Approximate values from a learned model for materials that may not exist.

ML-r2SCAN predicts that CsNaGeO3 in Pna2_1 has a static relative permittivity of 8.0.
ML-r2SCAN predicts that Y8Sc4Al6O27 in Pnc2 has a static relative permittivity of 16.4.
ML-r2SCAN+rVV10 gives K7ZnCd3Te11 in C2 (remark: without LO-TO splitting) a highest phonon wavenumber at q = 0 (without LO–TO splitting) of 197 cm⁻¹.
ML-HSE06 gives Al4Zn4W in P2/c an estimated band gap of 0.00 eV.
ML-r2SCAN gives the (011) surface of AlCl3 in C2/m a surface energy of 0.10 J/m^2.
ML-r2SCAN predicts that the (201) surface of CoTi3O6 in Cm has a H adsorption energy (r2SCAN) of -0.07 eV.
ML-r2SCAN gives the Ag(Sb) alloy at 700 K a grain boundary segregation free energy of -0.16 eV.
ML-r2SCAN predicts that La4Sb2Te in I-42d has a ΔHf of -1.42 eV atom⁻¹.